CsRb2LaF6 (space group C2/m), F vacancy, in the growth that favours it most; ML-r2SCAN with HSE06 band edges (remark: further charges may be stable); ΔHf (EF = E_VBM + Eg/2): -1.68 eV
CoAl (110) on top of X2 oxyorthosilicate-structured Y2SiO5 (001); ML-r2SCAN+rVV10 with HSE06 band edges; electron barrier height: 3.15 eV
La2O2Se (0001) [P-3m1] deposited on BaS (100) [Fm-3m]; ML-r2SCAN+rVV10 with HSE06 band edges; VBO (La2O2Se relative to BaS): 0.43 eV
C6H4PbSe2 (space group C2, monoclinic); ML-r2SCAN+rVV10; electron effective mass: 0.82 m₀